Estimates for ideal, clean interfaces

I4/mmm Pt2Si (100)/Pnma CaSnO3 (001) junction by ML-predicted r2SCAN+rVV10 (remark: this method failed a lab check: work of separation) -> work of separation per unit area 1.81 J m-2
Pm-3m HfRu (110)/P-3m1 MgBr2 (0001) junction by ML-predicted r2SCAN+rVV10 (remark: this method failed a lab check: work of separation) -> work of separation per unit area 0.3 J m-2
P4/mbm Ta3B2 (110)/Pm-3m TiRe (100) junction by ML-predicted r2SCAN+rVV10 -> work of separation per unit area 5.88 J m-2
P6222 NbGe2 (10-10)/I41/a CaZnF4 (101) junction by ML-predicted r2SCAN+rVV10 (remark: this method failed a lab check: work of separation) -> work of separation per unit area 1.45 J m-2
R-3m Ba2PCl (10-14)/Pnma BaH2 (011) junction by ML-predicted r2SCAN+rVV10 -> work of separation per unit area 0.61 J m-2
P63/mmc Ti3AlC2(0001) on C2/m Zn2V2O7(110) by ML-predicted r2SCAN+rVV10 (remark: this method failed a lab check: work of separation) -> work of separation per unit area 4.29 J m-2
P63mc MgTe(10-10) on I41/a SrWO4(112) by ML-predicted r2SCAN+rVV10 -> work of separation per unit area 0.85 J m-2
Pnma Co2Si(101) on P4/mmm NbIr(101) by ML-predicted r2SCAN+rVV10 -> work of separation per unit area 4.71 J m-2
P63/mmc Ti(10-11) on Fm-3m Ir(111) by ML-predicted r2SCAN+rVV10 -> work of separation per unit area 6.33 J m-2
P42/mmc PtS (100)/R-3m KHoS2 (0001) junction by ML-predicted r2SCAN+rVV10 -> work of separation per unit area 0.88 J m-2
Pm-3m FeNi3 (100)/Pbcn Mo2C (111) junction by ML-predicted r2SCAN+rVV10 -> work of separation per unit area 4.39 J m-2
Na (110)/YAlO3 (010) (orthorhombic perovskite structure) interface by ML-predicted r2SCAN+rVV10 (remark: this method failed a lab check: a work of adhesion's change between two substrates) -> interface separation energy 1.78 J m-2
Ia-3 In2O3(100) on Fm-3m NaI(100) by ML-predicted r2SCAN+rVV10 -> work of separation per unit area 0.97 J m-2
Pm-3m Sc3InN (100)/F-43m HfPdSn (100) junction by ML-predicted r2SCAN+rVV10 (remark: this method failed a lab check: work of separation) -> work of separation per unit area 2.71 J m-2
Pm-3m ThTe (110)/Fm-3m NaBr (100) junction by ML-predicted r2SCAN+rVV10 (remark: this method failed a lab check: work of separation) -> work of separation per unit area 0.43 J m-2
Pm-3n Nb3Pt (110)/C2/c LaNbO4 (010) junction by ML-predicted r2SCAN+rVV10 (remark: this method failed a lab check: work of separation) -> work of separation per unit area 1.86 J m-2
R-3m Pt2Te3 (0001)/I4/mmm Pr2O2Te (101) junction by ML-predicted r2SCAN+rVV10 (remark: this method failed a lab check: work of separation) -> work of separation per unit area 0.48 J m-2
Pm-3m TmIn3 (100)/I4/mcm Nb5Si3 (100) junction by ML-predicted r2SCAN+rVV10 -> work of separation per unit area 2.92 J m-2
Fm-3m Fe3Si(110) on Fm-3m K2SiF6(111) by ML-predicted r2SCAN+rVV10 (remark: this method failed a lab check: work of separation) -> work of separation per unit area 0.18 J m-2
Im-3m Cr (100)/P6/mmm NdGa2 (10-12) junction by ML-predicted r2SCAN+rVV10 -> work of separation per unit area 2.78 J m-2
Fm-3m VH2 (110)/R-3m KDyS2 (10-14) junction by ML-predicted r2SCAN+rVV10 (remark: this method failed a lab check: work of separation) -> work of separation per unit area 1.19 J m-2
Pbcn W2C (111)/Im-3m Li (100) junction by ML-predicted r2SCAN+rVV10 -> work of separation per unit area 2.69 J m-2
P-3m1 Sb2Te (0001)/P63/mmc SrAgP (10-12) junction by ML-predicted r2SCAN+rVV10 (remark: this method failed a lab check: work of separation) -> work of separation per unit area 0.72 J m-2
P41212 Ti5Si4 (001)/Fm-3m Co (100) junction by ML-predicted r2SCAN+rVV10 -> work of separation per unit area 4.6 J m-2